Surrogate-model predictions

1. P6$_{4}$22 TaSi$_{2}$(10-11) deposited on P6$_{3}$mc CdS(10-10): ML-r2SCAN+rVV10 (remark: this method failed a lab check: work of separation) work of separation W$_{sep}$ 1.12 J/m²
2. Cmcm NbB(111) deposited on P6$_{3}$/mcm Ti$_{5}$Si$_{3}$(10-11): ML-r2SCAN+rVV10 work of separation W$_{sep}$ 4.64 J/m²
3. P4$_{1}$2$_{1}$2 Ti$_{5}$Si$_{4}$(100) deposited on Pm-3n Mo$_{3}$Ge(111): ML-r2SCAN+rVV10 work of separation W$_{sep}$ 4.52 J/m²
4. Cmcm SrSn(001) deposited on Cc Cu$_{2}$SiSe$_{3}$(010): ML-r2SCAN+rVV10 (remark: this method failed a lab check: work of separation) work of separation W$_{sep}$ 0.98 J/m²
5. P-6m2 MoC(11-20) on Pm-3m KMgH3(110): ML-r2SCAN+rVV10 (remark: this method failed a lab check: work of separation) work of separation W$_{sep}$ 1.56 J/m²
6. Cmcm Pd$_{3}$Te$_{2}$(021) deposited on P4/mbm YB$_{4}$(100): ML-r2SCAN+rVV10 work of separation W$_{sep}$ 2.56 J/m²
7. C2/m Sr2Ru3O10(10-1) on Pm-3m NdCd(100): ML-r2SCAN+rVV10 work of separation W$_{sep}$ 5.97 J/m²
8. P-6m2 MoC(10-10) deposited on Fdd2 Y$_{3}$Ge$_{5}$(010): ML-r2SCAN+rVV10 work of separation W$_{sep}$ 2.72 J/m²
9. Fd-3m NdMg$_{2}$(110) deposited on P6$_{3}$/mmc Co(0001): ML-r2SCAN+rVV10 work of separation W$_{sep}$ 2.96 J/m²
10. Pnma BiCuS2(001) on I4/mmm Ba3In2O6(001): ML-r2SCAN+rVV10 work of separation W$_{sep}$ 0.53 J/m²
11. Pnma Ni$_{2}$Si(001) deposited on I-43d Sc$_{4}$C$_{3}$(110): ML-r2SCAN+rVV10 (remark: this method failed a lab check: work of separation) work of separation W$_{sep}$ 3.45 J/m²
12. Cmcm Sr2Ta2O7(010) on Fd-3m ZnAl2O4(110): ML-r2SCAN+rVV10 work of separation W$_{sep}$ 1.22 J/m²
13. P-6m2 InSe(0001) on P63mc CdS(10-10): ML-r2SCAN+rVV10 work of separation W$_{sep}$ 0.31 J/m²
14. V(110) on Zr-ended SrZrO3(101) (orthorhombic perovskite structure): ML-r2SCAN+rVV10 (remark: this method failed a lab check: a work of adhesion's change between two substrates) work of separation W$_{sep}$ 2.19 J/m²
15. P6/mmm TaB$_{2}$(10-12) deposited on Cmc2$_{1}$ K$_{2}$Se$_{3}$(110): ML-r2SCAN+rVV10 (remark: this method failed a lab check: work of separation) work of separation W$_{sep}$ 2.2 J/m²
16. Im-3m Fe(100) deposited on P4/mbm V$_{3}$B$_{2}$(110): ML-r2SCAN+rVV10 work of separation W$_{sep}$ 5.38 J/m²
17. P-6m2 ZrTe(10-10) deposited on P4/nmm BiOI(001): ML-r2SCAN+rVV10 (remark: this method failed a lab check: work of separation) work of separation W$_{sep}$ 0.24 J/m²
18. I4/mcm Cr$_{5}$B$_{3}$(101) deposited on Fd-3m YPt$_{2}$(100): ML-r2SCAN+rVV10 work of separation W$_{sep}$ 3.99 J/m²
19. Fm-3m YH2(111) on Immm Rb2PtS2(011): ML-r2SCAN+rVV10 (remark: this method failed a lab check: work of separation) work of separation W$_{sep}$ 0.47 J/m²
20. R-3m KLuS$_{2}$(10-14) deposited on I-42m Cu$_{2}$HgSiTe$_{4}$(110): ML-r2SCAN+rVV10 work of separation W$_{sep}$ 0.51 J/m²
21. Fddd RuAl$_{2}$(101) deposited on Pnma Ca$_{2}$Si(001): ML-r2SCAN+rVV10 work of separation W$_{sep}$ 1.77 J/m²
22. Fm-3m Rh$_{2}$P(111) deposited on P-3m1 La$_{2}$O$_{3}$(0001): ML-r2SCAN+rVV10 (remark: this method failed a lab check: work of separation) work of separation W$_{sep}$ 1.4 J/m²
23. I4/mcm V5Si3(100) on I4/mmm Mn2Au(001): ML-r2SCAN+rVV10 work of separation W$_{sep}$ 4.28 J/m²
24. Fm-3m Ir(111) deposited on I4/mmm WSi$_{2}$(110): ML-r2SCAN+rVV10 work of separation W$_{sep}$ 5.37 J/m²